Estimates, from a fitted model

# ML-estimated polycrystalline Young's modulus [GPa]
HoZnAsO: 105
ruthenium manganese germanide (Ru0.99Mn0.01Ge): 213
EuF0.0192O0.9408: 137
Cs0.2Rb0.8EuFe4Sb4: 62
strontium manganese silicide (SrMnSi) (P4/nmm, tetragonal): 79
P-1 Er7Si2I12N: 30.1
Fe-Nb compound Fe6Nb7: 227
In-Pt compound In3Pt2: 131
Al-Ta-Ni compound AlTa0.01Ni0.99: 192
Pm-3m Mn0.75Ga0.95Fe2.25N0.94: 232
SBe12: 268
hafnium titanium tungsten carbide (HfTiWC3): 480
Fe-Co compound Fe0.9Co1.1: 219
praseodymium nickel nitride (Pr2Ni2N): 94
terbium molybdenum carbide (Tb2Mo2C3): 208
ZrC0.4675N0.4675: 419
Fe0.96Au0.04: 192
P63/mmc Hf0.132Ta0.198Al0.45Si0.22: 214
Pb-Au compound Pb8Au5: 46.0
Bi-Pb compound Bi4Pb3: 29.8
BMoN: 553
TmRu2SiC: 212
P63/mmc TmSc2: 77
RbFeSeO: 37.7